Estimates, from a fitted model

Columns: ML-estimated band gap [eV]; ML-estimated bulk modulus [GPa]; ML-estimated Youngs modulus [GPa]; ML-estimated thermal conductivity [W/(m K)]
EuO$_{4}$Ta = 4.40, 170, 195, 4.5
GaK$_{2}$Rb$_{3}$S$_{4}$ = 3.30, 21.9, 23.1, 0.77
NaSmPt$_{2}$S$_{5.85}$Ca$_{0.15}$ = 1.26, 60, 62, 2.0
K3S14Sm3Sn3Tl4 = 2.14, 30.1, 42.3, 0.78
Pr$_{4}$S$_{12}$Sn$_{3}$ = 1.44, 74, 83, 1.0
CdCu$_{4}$Ge$_{2}$Se$_{8}$Zn = 1.30, 65, 68, 2.0
Li$_{3}$RbSe$_{2}$Te$_{2}$ (space group Cmm2) = 1.46, 19.6, 27.9, 0.9
La0.79Fe0.21N (space group P63mc) = 0.63, 120, 140, 3.2
Li$_{0.23}$Ca$_{0.5}$Ge$_{1.5}$Al$_{0.77}$N$_{3}$ = 3.93, 147, 210, 5.8
Zr$_{0.96}$Cu$_{0.04}$O$_{2}$ = 4.43, 183, 229, 6.5
Gd2PBr3 (space group Pbcn) = 2.14, 30.2, 41.5, 1.2
EuPS$_{4}$Tl = 2.20, 27.1, 35.2, 0.9
Cs2In0.02Sn0.98I5.93 (space group Fm-3m) = 1.27, 10.6, 12.9, 0.43
Cd$_{0.97}$Mg$_{0.03}$Te = 1.58, 41.2, 36.9, 3.2
Li$_{4.4}$Ga$_{0.6}$TeO$_{6}$ = 4.73, 94, 139, 2.5
AlS$_{2}$Tl = 2.74, 33.2, 40.5, 1.1
Ba$_{0.7}$Ca$_{0.3}$PO$_{2}$Cl = 5.76, 38.6, 48.7, 1.5
As$_{2}$LiNdSe$_{6}$ (space group P$\bar{3}$1c) = 1.39, 34.3, 43.7, 0.76
BiCeNiSe$_{4}$ = 0.46, 48.8, 63, 0.9
Cl$_{6}$K$_{4}$Pb (space group R$\bar{3}$c) = 4.35, 15.9, 21.1, 0.67
Ba$_{0.26}$Sr$_{1.74}$ZnWO$_{6}$ = 3.64, 139, 145, 2.3
HfP$_{0.1}$N$_{0.9}$Cl$_{0.7}$ = 2.67, 77, 109, 5.2
GaO0.99Sb0.01 = 3.29, 102, 109, 13
Mn$_{6}$S$_{3}$Se$_{9}$Y$_{4}$ = 1.67, 54, 65, 1.5
PSe$_{3}$Y$_{3}$ = 1.68, 60, 87, 2.2
Ga0.26Al0.74P0.6Sb0.4 = 1.70, 74, 102, 11
SrNb$_{2}$V$_{2}$S$_{8.25}$O$_{2.75}$ = 1.02, 40.9, 56, 1.4
Cd$_{0.81}$Be$_{0.19}$Te = 1.89, 45.1, 44.1, 1.7
BiKTe$_{2}$ = 0.58, 28.4, 39.7, 0.78
MgCd2N2 = 1.09, 112, 131, 6.2
Ti$_{0.1}$Zr$_{0.9}$S$_{2}$ = 1.52, 39.0, 61, 5.2
MgMoO$_{7}$W = 3.76, 35.3, 56, 2.3